In place of calculations or measurements, all entries below give a machine-learned model's estimate of what the named method would yield. Some random noise has been added.

ML-HSE06 puts the binding energy (separated minus paired, all defects neutral) for substitutional Nb on the Ga site adjacent to substitutional Cd on the Ga site in In0.5Ga0.5As, with In and Ga in alternate (001) planes (the real alloy is mostly random) at 1.2 eV.
Q: What is the ML-HSE06 neutral-state binding energy for the W_i defect directly beside the Cr interstitial in SrTiO3 (I4/mcm)? A: 2.05 eV.
Using ML-HSE06, we find that the pair binding energy (neutral charge states, negative if unbound) for the 1NN complex of Be on the Te sublattice with F substituting for Mo in monolayer MoTe2 is about 3.8 eV.
Based on ML-HSE06, the binding energy for a defect pair in CdTe (F-43m) with a single Ta atom replacing Cd next to a single In atom replacing Cd (remark: all defects neutral) is estimated at 0.1 eV.
Applied to one O atom adsorbed on the sheet adjacent to the W monovacancy in monolayer WSe2, ML-HSE06 gives the pair stabilization energy (energy saved by combining two neutral defects into a neutral complex) as 0.71 eV.
The entry for the F_N substitutional defect and one Fe atom in place of a host B atom in adjacent positions in the BN (F-43m) lattice records the ML-HSE06 pair binding energy (energy of the isolated neutral defects minus that of the neutral pair) as about 1.3 eV.
In the ML-HSE06 description of a single Ti interstitial paired with one Cr atom in place of a host Zn atom at nearest-neighbour distance in zinc-blende ZnTe, the pair binding strength (energy by which the neutral pair lies below its separate neutral constituents) is about 2.2 eV.
ML-HSE06 | an extra Nb atom between lattice sites as a nearest neighbour of the Al interstitial in MoS2 (P63/mmc) | defect-pair binding energy (all species neutral, positive for attraction) | 0.5 eV
